Surrogate-model predictions

Crystal  Symmetry  System  Method  Migration barrier [eV]
SiC  P63mc  W migration by the vacancy mechanism, 4H, on C's site, paired with a vacancy of C, charge -2  surrogate r²SCAN  3.94